{"formula": "KBaYSi2O7", "sg": "P2_1/c", "case": "Pr_{Y} center, in the growth environment that most promotes this defect", "xc": "ML-r2SCAN with HSE06 band edges", "remark": "further charges may be stable", "formation energy ΔE_f with the Fermi level at the center of the bandgap [eV]": 0.14}
{"formula": "KDyS2", "sg": "P6_3/mmc", "case": "S_{Dy} center, in the growth environment that most promotes this defect", "xc": "ML-r2SCAN with HSE06 band edges", "remark": "further charges may be stable", "formation energy ΔE_f with the Fermi level at the center of the bandgap [eV]": 2.51}
{"formula": "HfTiO4", "sg": "P-1", "case": "Cr on Hf's site, in the growth that favours it most", "xc": "ML-r2SCAN with HSE06 band edges", "remark": "further charges may be stable", "formation energy ΔE_f with the Fermi level at the center of the bandgap [eV]": 1.28}
{"formula": "CrMgO4", "sg": "I4_1/a", "case": "Cr_{i} center, in the growth environment that most promotes this defect", "xc": "ML-r2SCAN with HSE06 band edges", "remark": "further charges may be stable", "formation energy ΔE_f with the Fermi level at the center of the bandgap [eV]": 0.92}
{"formula": "Nd3AgSiS7", "sg": "C222_1", "case": "H_{i} center, in the growth environment that most promotes this defect", "xc": "ML-r2SCAN+rVV10 with HSE06 band edges", "remark": "further charges may be stable", "formation energy ΔE_f with the Fermi level at the center of the bandgap [eV]": 1.60}
{"formula": "Ba5Pt2O9", "sg": "P321", "case": "Cl_{O} center, in the growth environment that most promotes this defect", "xc": "ML-r2SCAN with HSE06 band edges", "remark": "further charges may be stable", "formation energy ΔE_f with the Fermi level at the center of the bandgap [eV]": 2.39}
{"formula": "BaTaF7", "sg": "Pa-3", "case": "N_{F} center, in the growth environment that most promotes this defect", "xc": "ML-r2SCAN with HSE06 band edges", "remark": "further charges may be stable", "formation energy ΔE_f with the Fermi level at the center of the bandgap [eV]": 3.08}
{"formula": "CdAlBiTe", "sg": "Pca2_1", "case": "V_{Bi} center, in the growth environment that most promotes this defect", "xc": "ML-r2SCAN with HSE06 band edges", "remark": "further charges may be stable", "formation energy ΔE_f with the Fermi level at the center of the bandgap [eV]": 2.24}